Estimates from a network trained on simulations (not simulated directly):

At the ML-r²SCAN with HSE06's shift level, amorphous Si88Hf12 oxynitride with 19% N (remark: a learned potential made the glass; this method failed a lab check) shows a predicted Tauc gap of 5.07 eV.
At the ML-r²SCAN with HSE06's shift level, amorphous Si48Al34Ca18 oxynitride with 38% N (remark: a learned potential made the glass; this method failed a lab check) shows a predicted Tauc gap of 5.16 eV.
At the ML-r²SCAN with HSE06's shift level, amorphous Hf0.65Al0.2Si0.15O1.577N0.215 (remark: a learned potential made the glass; this method failed a lab check) shows a predicted Tauc gap of 4.60 eV.
At the ML-r²SCAN with HSE06's shift level, amorphous Zr54Al46 oxynitride with 49% N (remark: a learned potential made the glass; this method failed a lab check) shows a predicted Tauc gap of 3.37 eV.
According to ML-r²SCAN with HSE06's shift, amorphous As7Te5Se88 (remark: a learned potential made the glass; this method failed a lab check) has a predicted Tauc gap of 1.33 eV.
At the ML-r²SCAN with HSE06's shift level, amorphous 90.4HfO2·8.1SiO2·1.5Ta2O5 (remark: a learned potential made the glass; this method failed a lab check) shows a predicted Tauc gap of 5.39 eV.
At the ML-r²SCAN with HSE06's shift level, amorphous W26Si22Se52 (remark: a learned potential made the glass; this method failed a lab check) shows a predicted Tauc gap of 2.01 eV.
According to ML-r²SCAN with HSE06's shift, amorphous 63.2TiO2·29P2O5·7.7SiO2 (remark: a learned potential made the glass; this method failed a lab check) has a predicted Tauc gap of 4.22 eV.
According to ML-r²SCAN with HSE06's shift, amorphous Ir78Sn13Ti9 oxide (remark: a learned potential made the glass; this method failed a lab check) has a predicted Tauc gap of 3.57 eV.
At the ML-r²SCAN with HSE06's shift level, amorphous Ir76Sr24 oxide (remark: a learned potential made the glass; this method failed a lab check) shows a predicted Tauc gap of 3.57 eV.
According to ML-r²SCAN with HSE06's shift, amorphous Si0.63B0.28Al0.09O1.32N0.33 (remark: a learned potential made the glass; this method failed a lab check) has a predicted Tauc gap of 5.87 eV.
According to ML-r²SCAN with HSE06's shift, amorphous Zr76Al16Si8 oxide (remark: a learned potential made the glass; this method failed a lab check) has a predicted Tauc gap of 5.23 eV.
According to ML-r²SCAN with HSE06's shift, amorphous Si70Te30 (remark: a learned potential made the glass; this method failed a lab check) has a predicted Tauc gap of 1.03 eV.
At the ML-r²SCAN with HSE06's shift level, amorphous Mo90Zr10 oxide (remark: a learned potential made the glass; this method failed a lab check) shows a predicted Tauc gap of 3.93 eV.
According to ML-r²SCAN with HSE06's shift, amorphous Nb13Si24Sb46B17 (remark: a learned potential made the glass; this method failed a lab check) has a predicted Tauc gap of 0.97 eV.
At the ML-r²SCAN with HSE06's shift level, amorphous Si0.57Al0.26B0.17O0.68N0.737 (remark: a learned potential made the glass; this method failed a lab check) shows a predicted Tauc gap of 5.07 eV.
At the ML-r²SCAN with HSE06's shift level, amorphous Al95Y5 oxide (remark: a learned potential made the glass; this method failed a lab check) shows a predicted Tauc gap of 5.70 eV.
At the ML-r²SCAN with HSE06's shift level, amorphous Si0.56Zr0.24B0.12Al0.08O1.289N0.407 (remark: a learned potential made the glass; this method failed a lab check) shows a predicted Tauc gap of 4.29 eV.
At the ML-r²SCAN with HSE06's shift level, amorphous Si0.5Hf0.31Al0.19O0.874N0.687 (remark: a learned potential made the glass; this method failed a lab check) shows a predicted Tauc gap of 4.17 eV.
At the ML-r²SCAN with HSE06's shift level, amorphous 76.5ZrO2·23.5Ta2O5 (remark: a learned potential made the glass; this method failed a lab check) shows a predicted Tauc gap of 4.83 eV.
At the ML-r²SCAN with HSE06's shift level, amorphous Ti53La30Ta17 oxide (remark: a learned potential made the glass; this method failed a lab check) shows a predicted Tauc gap of 4.35 eV.
According to ML-r²SCAN with HSE06's shift, amorphous 63In2O3·37La2O3 (remark: a learned potential made the glass; this method failed a lab check) has a predicted Tauc gap of 2.98 eV.
At the ML-r²SCAN with HSE06's shift level, amorphous Sb20Se59S21 (remark: a learned potential made the glass; this method failed a lab check) shows a predicted Tauc gap of 1.34 eV.
According to ML-r²SCAN with HSE06's shift, amorphous Si0.57Ca0.19Ta0.13Al0.11O1.149N0.447 (remark: a learned potential made the glass; this method failed a lab check) has a predicted Tauc gap of 4.38 eV.